A fitted model's guesses (not simulated directly).

Y3AsO7 (No. 63) by ML-r²SCAN → estimated VBM–CBM gap 3.50 eV
BaTi2Te4 (No. 5) by ML-r2SCAN+rVV10 → estimated VBM–CBM gap 0.09 eV
La5Al6Si4Ag10 (No. 139) by ML-r²SCAN → estimated VBM–CBM gap 0.00 eV
Pt3ZnGa3 (No. 167) by ML-r²SCAN → estimated VBM–CBM gap 0.00 eV
Ni6Ga2C (No. 139) by ML-r²SCAN → estimated VBM–CBM gap 0.00 eV
Dy8CAs3S3 (No. 166) by ML-r2SCAN+rVV10 (remark: 4f levels left out) → estimated VBM–CBM gap 0.00 eV
Hf8BN6 (No. 123) by ML-PBEsol → estimated VBM–CBM gap 0.00 eV
RuPd2Al2Pb (No. 123) by ML-r²SCAN → estimated VBM–CBM gap 0.00 eV
Sm2CdSi2 (P4/mbm) by ML-r²SCAN (remark: 4f levels left out) → estimated VBM–CBM gap 0.00 eV
LiTa3B8 (P6/mmm) by ML-r²SCAN → estimated VBM–CBM gap 0.00 eV
RbAg2I3 (No. 4) by ML-r2SCAN+rVV10 → estimated VBM–CBM gap 2.51 eV
Ca3Ag3Sn (C2/m) by ML-r²SCAN → estimated VBM–CBM gap 0.00 eV
GdZrGa (No. 62) by ML-r²SCAN → estimated VBM–CBM gap 0.00 eV
Tl10Zn3In3Co12Pd38 (No. 1) by ML-r²SCAN → estimated VBM–CBM gap 0.00 eV
ScMn2Se3 (No. 63) by ML-r²SCAN → estimated VBM–CBM gap 0.83 eV
La3RhBi3 (Pmmm) by ML-r2SCAN+rVV10 → estimated VBM–CBM gap 0.00 eV